However they are worded, all statements below give machine-learned estimates of the named method's results, not calculations or measurements. Some random noise has been added.

ML-estimated r2SCAN | B occupying one Si site at the Si(111) face beneath a layer of Zr5Si3 (remark: an idealized interface) | interface segregation energy (lowest-energy interface site minus semiconductor bulk site) | -1.0 eV
Next is a single Se atom replacing Ge at the interface of Gd5Si3 on Ge(111) (remark: an idealized interface), where ML-estimated r2SCAN puts the dopant segregation energy at about -4.6 eV.
ML-estimated r2SCAN predicts the interface segregation energy (lowest-energy interface site minus semiconductor bulk site) for the B interstitial at the SiGe(110) face beneath a layer of HfIr3 (remark: an idealized interface) to be -5.3 eV.
The predicted dopant segregation energy (positive if the dopant prefers the semiconductor interior to every interface site) for a substitutional In atom at the interface between TiSi2 and Ge(111) (remark: an idealized interface), using ML-estimated r2SCAN, is about -0.53 eV.
